{"formula": "Ba3SrTa2O9", "sg": "P-3m1", "xc": "ML-DFT (r2SCAN)", "bulk modulus [GPa]": 119}
{"formula": "Ba8Mg4Nb6O27", "sg": "P-3c1", "xc": "ML-DFT (r2SCAN)", "remark": "without LO-TO splitting", "top optical phonon [cm-1]": 816}
{"formula": "La5Rh4", "sg": "Pnma", "case": "(120) face", "xc": "ML-DFT (r2SCAN)", "surface energy [J/m2]": 0.9}
{"formula": "Cs4Mo5O17", "sg": "P-1", "xc": "ML-hybrid DFT (HSE06)", "estimated band gap [eV]": 5.1}
{"formula": "La2Cu4PdGe3", "sg": "P-4m2", "xc": "ML-DFT (r2SCAN)", "plasma frequency [eV]": 3.9}
{"formula": "In0.1875Ga0.8125As/Al0.75Ga0.25As0.625P0.375 on GaAs(001)", "xc": "ML-HSE06 + SOC", "remark": "this method failed a lab check", "hole barrier from the first layer into the second [eV]": 0.6}
{"formula": "film of ZnGa2O4(100) [Fd-3m] on Mo2C(101) [Pbcn]", "xc": "ML-r2SCAN+rVV10", "remark": "this method failed a lab check", "work of separation [J/m²]": 3.2}
{"formula": "La6YAg5", "sg": "Cmmm", "xc": "ML-DFT (r2SCAN)", "energy of formation [eV/atom]": -0.2}
{"formula": "β-Al0.25In0.5Ga1.25O3/β-(AlxGa1−x)2O3 (x = 0.125) interface, strained to β-Al0.5Ga1.5O3 (−201)", "xc": "an ML model of a dielectric-dependent hybrid + SOC", "remark": "this method failed a lab check", "electron barrier from the first layer into the second [eV]": 0.3}
{"formula": "C20H20N2O8Zn", "sg": "P1", "case": "O migration by the vacancy mechanism, charge: -2, path: the easiest", "xc": "ML-HSE06 on a learned potential's paths", "migration barrier [eV]": 1.2}
{"formula": "CaP2O6", "sg": "I4mm", "xc": "ML-hybrid DFT (HSE06)", "energy of formation [eV/atom]": -2.5}
{"formula": "YAc3Be4O10", "sg": "P1", "xc": "ML-DFT (r2SCAN)", "remark": "without LO-TO splitting", "top optical phonon [cm-1]": 880}
{"formula": "a-Al2O3-P2O5 (molar ratio 72:28)", "xc": "ML-r2SCAN+rVV10", "remark": "a learned potential made the glass", "formation energy [eV/atom]": -3.0}
{"formula": "BaPtGe3", "sg": "I4mm", "xc": "ML-DFT (r2SCAN)", "plasma frequency [eV]": 4.6}
{"formula": "ZrO2 covered by crystalline W3TiN4, with 2 O/nm² at the interface", "xc": "ML-DFT (r2SCAN)", "remark": "a learned potential made the glass; this method failed a lab check", "effective work function [eV]": 4.0}
{"formula": "Ca3SiGeO8", "sg": "R3m", "xc": "ML-r2SCAN, quasi-harmonic to first order", "mean linear thermal expansion at 300 K by r2SCAN [10⁻⁶/K]": 7}
{"formula": "KTiO2", "sg": "R-3m", "case": "(11-20) face", "xc": "ML-DFT (r2SCAN)", "surface energy [J/m2]": 0.6}
{"formula": "Ge in Pd at 850 K", "xc": "ML-DFT (r2SCAN)", "free energy of segregation to grain boundaries [eV]": -0.6}
{"formula": "GdMg2InAg15Au17", "sg": "Cm", "xc": "ML-DFT (r2SCAN)", "plasma frequency [eV]": 5.4}
{"formula": "Sr2Fe6Cu6Bi2Rh5", "sg": "I4/mmm", "xc": "ML-DFT (r2SCAN)", "phonon-limited resistivity at 300 K [μΩ cm]": 31}
{"formula": "CaHfO3/AgTaO3 interface, strained to KTaO3 (001)", "xc": "an ML model of a dielectric-dependent hybrid + SOC", "remark": "this method failed a lab check", "electron barrier from the first layer into the second [eV]": -2.5}
{"formula": "Zr2N2O", "sg": "P63/m", "xc": "ML-DFT (r2SCAN)", "bulk modulus [GPa]": 164}
{"formula": "Ba4Bi3SnO12", "sg": "Pmmn", "xc": "ML-DFT (r2SCAN)", "bulk modulus [GPa]": 122}
{"formula": "amorphous Si69Ni22Sr9 oxide", "xc": "ML-r2SCAN+rVV10", "remark": "a learned potential made the glass", "density [g/cm³]": 2.9}